Rough figures, taken from calculations and perturbed at random.

Evaluating the energy of segregation to the interface from within GaAs for Si in place of Al or Ga at the interface of AlAs on GaAs(001) (1.56×10¹⁴ per cm²) with approximate hybrid DFT (HSE06) gives 0.0 eV.
Question: For the Si$_{0.75}$Ge$_{0.25}$/Si(110) heterostructure with an interfacial Ge or Si atom replaced by Sn (1.19×10¹⁴ per cm²) (remark: the alloy is an ordered stand-in), what is the interface segregation energy E$_{seg}$ with respect to bulk Si in approximate hybrid DFT (HSE06)? Answer: about 0.01 eV.
The approximate DFT (r2SCAN) number for the interface segregation energy E$_{seg}$ with respect to bulk Si of Be in place of Ge or Si at the interface of Si0.5Ge0.5 on Si(111) (1.95×10¹⁴ per cm²) (remark: the alloy is an ordered stand-in) is about -0.62 eV.
For Br in an interfacial interstitial site of the Si$_{0.5}$Ge$_{0.5}$/Si(111) heterostructure (1.95×10¹⁴ per cm²) (remark: another sort of site lies lower; the alloy is an ordered stand-in), we find the approximate hybrid DFT (HSE06) interface segregation energy E$_{seg}$ with respect to bulk Si to be about -0.36 eV.
In approximate DFT (r2SCAN), the energy of segregation to the interface from within In$_{0.5}$Ga$_{0.5}$As associated with Fe in place of Ga or In at the interface of In0.5Ga0.5As on InP(001) (1.43×10¹⁴ per cm²) is -0.1 eV.
Approximate DFT (r2SCAN) puts the interface segregation energy E$_{seg}$ with respect to bulk Si for Zn in place of Ge or Si at the interface of Si0.5Ge0.5 on Si(111) (0.65×10¹⁴ per cm²) (remark: the alloy is an ordered stand-in) at -0.5 eV.
Modelling the Si$_{0.5}$Ge$_{0.5}$/Si(111) heterostructure with an interfacial Ge or Si atom replaced by Pb (1.95×10¹⁴ per cm²) (remark: the alloy is an ordered stand-in) with approximate DFT (r2SCAN), one finds that the energy of segregation to the interface from within Si$_{0.5}$Ge$_{0.5}$ is -0.09 eV.
For Sn incorporated on Ge or Si sites at the boundary between the Ge layer and the underlying Si(110) (1.59×10¹⁴ per cm²), the approximate hybrid DFT (HSE06) interface segregation energy E$_{seg}$ with respect to bulk Si is about 0.0 eV.
The interface segregation energy E$_{seg}$ with respect to bulk Ge for Sn incorporated on Ge or Si sites at the boundary between the Ge layer and the underlying Si(001) (1.69×10¹⁴ per cm²), according to approximate hybrid DFT (HSE06), is about 0.0 eV.
The approximate hybrid DFT (HSE06) result for the interface segregation energy E$_{seg}$ with respect to bulk Si of the Si$_{0.75}$Ge$_{0.25}$/Si(001) heterostructure with an interfacial Ge or Si atom replaced by Bi (1.69×10¹⁴ per cm²) (remark: the alloy is an ordered stand-in) is about -0.04 eV.
For the interface segregation energy E$_{seg}$ with respect to bulk Si of In incorporated on Ge or Si sites at the boundary between the Ge layer and the underlying Si(110) (0.8×10¹⁴ per cm²), approximate DFT (r2SCAN) yields -0.37 eV.
Turning to Li in an interfacial interstitial site of the Si$_{0.75}$Ge$_{0.25}$/Si(110) heterostructure (1.19×10¹⁴ per cm²) (remark: the alloy is an ordered stand-in), the approximate DFT (r2SCAN) energy of segregation to the interface from within Si$_{0.75}$Ge$_{0.25}$ amounts to 0.0 eV.
With exchange and correlation described by approximate hybrid DFT (HSE06), the interface segregation energy E$_{seg}$ with respect to bulk Si for Se in place of Ge or Si at the interface of Ge on Si(111) (1.95×10¹⁴ per cm²) is about 0.07 eV.
Based on approximate hybrid DFT (HSE06), the energy of segregation to the interface from within GaN for Cl_i at the AlN/GaN(0001) heterointerface (2.85×10¹⁴ per cm²) is estimated at -0.20 eV.
Within the approximate DFT (r2SCAN) approximation, the energy of segregation to the interface from within GaAs for the Mg-for-Ga or Mg-for-In substitution at the heterointerface of In$_{0.5}$Ga$_{0.5}$P on (001)-oriented GaAs (0.78×10¹⁴ per cm²) takes the value -0.13 eV.
The approximate DFT (r2SCAN) value of the interface segregation energy E$_{seg}$ with respect to bulk Ge for Al in place of Ge or Si at the interface of Si0.5Ge0.5 on Ge(001) (1.55×10¹⁴ per cm²) (remark: the alloy is an ordered stand-in) is about -0.02 eV.
Turning to thallium occupying germanium or silicon sites at the interface of silicon grown on (001)-oriented Si$_{0.75}$Ge$_{0.25}$ (1.66×10¹⁴ per cm²) (remark: the alloy is an ordered stand-in), the approximate DFT (r2SCAN) interface segregation energy E$_{seg}$ with respect to bulk Si amounts to about -0.13 eV.
